Formula & Space group & Theory & CB1–CB2 separation [eV] \\
\hline
LaHClF & R-3m & ML-r2SCAN+rVV10 & 0.03 \\
NaLiPo & P4/nmm & ML-r2SCAN+rVV10 & 1.18 \\
BaMg(SeO4)2 & P-3 & ML-r²SCAN & 1.27 \\
NaBiCu2F8 & I4/mmm & ML-r²SCAN & 0.06 \\
FrPSeS2 & Immm & ML-r2SCAN+rVV10 & 0.58 \\
Ti4O5N2 & P1 & ML-r²SCAN & 0.21 \\
CaCuW2O8 & P-1 & ML-r²SCAN & 1.88 \\
BaCd2V2O8 & P2/c & ML-r²SCAN & 0.02 \\